1. Sc4CO4 (Cmc21), C vacancy, in the growth that favours it most: ML-r²SCAN with HSE06 band edges (remark: further charges may be stable) ΔHf (EF = E_VBM + Eg/2) 0.35 eV
2. K2MgHf2N4 (R-3m), N vacancy: an ML model of the study of a defect (r²SCAN, against HSE06's band edges) (remark: further charges may be stable) energy of formation of the defect with the Fermi energy at the gap centre, in the growth limit that favours it 0.89 eV
3. orthorhombic Cu2MnHfS4 (Pna2_1), K interstitial (K_i), in the growth that favours it most: ML-r²SCAN+rVV10 with HSE06 band edges (remark: further charges may be stable) ΔHf (EF = E_VBM + Eg/2) 2.46 eV
4. monoclinic Sr8Ca3Fe8P2O27 (C2/c), S substituting for O (S_O), in the growth that favours it most: ML-r²SCAN with HSE06 band edges (remark: further charges may be stable) ΔHf (EF = E_VBM + Eg/2) 2.44 eV
5. orthorhombic indium monosulfide (InS) (Pnnm), Be substituting for In (Be_In): an ML model of the study of a defect (r²SCAN, against HSE06's band edges) (remark: further charges may be stable) energy of formation of the defect with the Fermi energy at the gap centre, in the growth limit that favours it 1.70 eV
6. monoclinic Sb2OSeS (C2/m), Se vacancy defect (Vac_Se), in the growth that favours it most: ML-r²SCAN with HSE06 band edges (remark: further charges may be stable) ΔHf (EF = E_VBM + Eg/2) 0.76 eV
7. tetragonal Al2SiSe (I-42d), Pt substituting for Al (Pt_Al): an ML model of the study of a defect (r²SCAN, against HSE06's band edges) (remark: further charges may be stable) energy of formation of the defect with the Fermi energy at the gap centre, in the growth limit that favours it 3.33 eV
8. monoclinic H10C9N4O14 (P2_1), C vacancy defect (Vac_C), in the growth that favours it most: ML-r²SCAN with HSE06 band edges (remark: further charges may be stable) ΔHf (EF = E_VBM + Eg/2) 0.91 eV